Values estimated by a neural network for possibly hypothetical materials:

ML-HSE06 + spin-orbit coupling run on Al0.25Ga0.75As0.625P0.375/GaAs0.625P0.375 on GaAs(001) (remark: this method failed a lab check) finished: valence-band edge of Al0.25Ga0.75As0.625P0.375 above that of GaAs0.625P0.375 = -0.15 eV
ML-r2SCAN+rVV10 run on Pm-3m BaZrO3(100) on Im-3m Fe(110) (remark: this method failed a lab check) finished: work of separation (WoS) = 1.88 J/m^2
ML-HSE06 run on Mg3TaSbO8 (P1, No. 1), Al_Mg (remark: further charges may be stable) finished: donor level (0/+) above Ev = 4.53 eV
ML-r²SCAN run on AgSrVO4 (Pnma, No. 62), Ag–Sr exchange defect, charge: 0 finished: formation energy of a pair of neighbouring anti-site defects = 1.28 eV
ML-r²SCAN run on Co–Ti–B glass (63 at.% Co, 13 at.% Ti and 24 at.% B) (remark: a learned potential made the glass) finished: formation energy = -0.12 eV per atom
ML-r²SCAN run on DyNiSi (Pnma, No. 62) finished: electrical resistivity at 300 K = 46.0 μΩ·cm
ML-r2SCAN+rVV10 run on PtMo7S16 (P1, No. 1) finished: estimated energy gap = 0.14 eV
ML-r²SCAN run on Mg3BeCd8SiO14 (Pc) finished: effective mass (holes) = 3.3 m_0
ML-r²SCAN run on PdSn3/BP(110) stack finished: specific interface energy γi = 1.51 J/m^2
ML-r2SCAN+rVV10 run on GeTaTe4 (Cmc2_1, No. 36), (131) slab finished: work function = 4.72 eV
ML-r2SCAN+rVV10 with HSE06 band edges run on trigonal MgCl2(0001) contacted by fcc Ac(111) (remark: this method failed a lab check) finished: n-type Schottky barrier height = 0.60 eV
ML-r2SCAN+rVV10 run on cubic SrS(100)/tetragonal MgSiAs2(100) stack, coincidence cell 2 (remark: this method failed a lab check) finished: work of separation (WoS) = 0.57 J/m^2
ML-r2SCAN+rVV10 run on amorphous Ta46Cu42Hf12 oxide (remark: a learned potential made the glass) finished: Young's modulus = 94 GPa
ML-HSE06 run on thulium cobaltite (Pnma, No. 62), (011) slab, from the bulk band edges (remark: 4f levels left out) finished: ionization potential = 6.73 eV
ML-r2SCAN+rVV10 run on Ca4Mg4P5I (P-4, No. 81) finished: effective mass of electrons = 0.56 m_0
ML-r2SCAN+rVV10 with HSE06 band edges run on rhombohedral CdCN2(01-12) contacted by tetragonal TaAs(103), coincidence cell 2 (remark: this method failed a lab check) finished: n-type Schottky barrier height = 2.18 eV
ML-r2SCAN+U and HSE06 run on Ca5FeGe6O18 (P-1, No. 2) finished: ε_inf = 3.30
ML-r²SCAN run on MoMn (Pm-3m, No. 221), Mn–Mo exchange defect, charge: 0 finished: formation energy of a pair of neighbouring anti-site defects = 0.23 eV
ML-r2SCAN+rVV10 with HSE06 band edges run on tetragonal SmSF(001) with a triclinic HfZrO4(001) [baddeleyite (001)] overlayer (remark: 4f levels left out) finished: valence-band edge of HfZrO4 above that of SmSF = -1.55 eV
ML-r2SCAN+rVV10 run on fluorite-type PrH2(110)/SiO2(101) (P4_12_12) stack, coincidence cell 2 (remark: this method failed a lab check) finished: work of separation (WoS) = 2.36 J/m^2
an ML model of the study of a defect (r2SCAN, against HSE06's band edges) run on Ag2Ga2Se3S (C2, No. 5), H_i (remark: further charges may be stable) finished: E_f(defect) at EF = (EV + EC)/2 for the most favorable chemical potentials = 1.37 eV
ML-r²SCAN run on Ac2Ti2O7 (P2_1, No. 4), (100) slab, from the bulk band edges finished: ionization potential = 5.76 eV
ML-r2SCAN+rVV10 run on PO2 (Pmn2_1, No. 31), (010) slab finished: ionization potential = 8.10 eV
ML-r2SCAN+U on a learned potential's paths run on Mg2NbO4 (I41/amd), Mg migration by the vacancy mechanism, charge: 2, path: the easiest finished: E_mig = 0.88 eV